The (001) surface of La3GdSe in Pnma was studied in ML-r2SCAN meta-GGA, where its surface energy equals 0.77 J m-2.

Y10Te12Pt3Au5 in No. 87 was studied in ML-r²SCAN+rVV10, where its G equals 28.0 GPa.

Within ML-r²SCAN+rVV10 with HSE06 band edges, Tb substituting for Ag in AgCuZnSnTe4 in No. 82 (under the most favorable growth conditions for the defect) (remark: further charges may be stable) is found to have a formation energy for E_F in the middle of the band gap of 2.46 eV.

Within ML-r²SCAN+rVV10 with HSE06 band edges, P vacancy in Sr2CaP2 in Ibam (in the growth that favours it most) (remark: further charges may be stable) is found to have a formation energy for E_F in the middle of the band gap of 0.86 eV.